| Crystal | Symmetry | Theory | Interband ε2 at 1.5 eV |
|---|---|---|---|
| MgTaCuNiPt4 | Fm-3m | ML-DFT-r2SCAN | 28.4 |
| Ca2Rh3InP4 | P2/m | ML-DFT-r2SCAN | 17.5 |
| hexagonal Ni6In2Ge | No. 189 | ML-DFT-r2SCAN | 23.9 |
| cubic Cr6PdSi | No. 200 | ML-DFT-r2SCAN | 31.3 |
| FeV5Ge4 | P4/mmm | ML-DFT-r2SCAN | 28.8 |
| tetragonal Y5SnSi2 | No. 140 | ML-DFT-r2SCAN | 18.1 |
| tetragonal LaAu4Ba8 | No. 139 | ML-DFT-r2SCAN | 16.5 |
| cubic PtCuZnAl | No. 216 | ML-DFT-r2SCAN | 2.10 |
| LiCo3Pd2S8 | C2 | ML-DFT-r2SCAN | 16.7 |
| monoclinic Ba2GaGe | No. 11 | ML-DFT-r2SCAN | 13.5 |
| monoclinic Pd2PtBa4 | No. 12 | ML-DFT-r2SCAN | 12.0 |
| Nb3In2Co3SiB6 | P4mm | ML-DFT-r2SCAN | 26.7 |
| orthorhombic BaPdIn4 | No. 63 | ML-DFT-r2SCAN | 28.9 |
| PdIn3Ge | C2/m | ML-DFT-r2SCAN | 40.2 |
| trigonal Ca3V4P2C4O2 | No. 156 | ML-DFT-r2SCAN | 11.6 |
| orthorhombic SnIr2Se4S2 | No. 38 | ML-DFT-r2SCAN | 5.01 |
| orthorhombic MoNi12Zn3 | No. 38 | ML-DFT-r2SCAN | 43.3 |
| hexagonal Ba10Mg2ZnGa2Au | No. 189 | ML-DFT-r2SCAN | 16.5 |
| monoclinic Pt3Cu7 | No. 12 | ML-DFT-r2SCAN | 26.1 |
| TlSn2Sb | P4/mmm | ML-r2SCAN+rVV10 | 39.5 |
| tetragonal Hf2NbNi | No. 123 | ML-DFT-r2SCAN | 30.9 |
| La3Bi2Sb2Pd | R-3m | ML-r2SCAN+rVV10 | 15.7 |
| hexagonal Pu4CsC2S | No. 187 | ML-DFT-r2SCAN | 13.1 |
| hexagonal MnCo2CuInSi | No. 194 | ML-DFT-r2SCAN | 22.5 |
| monoclinic Hf5NbZn4 | No. 5 | ML-DFT-r2SCAN | 26.6 |
| orthorhombic Cu2CoGe | No. 59 | ML-DFT-r2SCAN | 26.6 |
| rhombohedral Mn6CoGe | No. 166 | ML-DFT-r2SCAN | 22.9 |
| tetragonal La2Pd4Mg3Bi | No. 115 | ML-DFT-r2SCAN | 21.2 |
| tetragonal ZrRhPtZn | No. 119 | ML-DFT-r2SCAN | 21.3 |
| Ba5Cr6SiB | C2/m | ML-DFT-r2SCAN | 16.2 |
| cubic ZrCu4In | No. 216 | ML-DFT-r2SCAN | 60.6 |
| tetragonal HfV5W2 | No. 139 | ML-DFT-r2SCAN | 23.4 |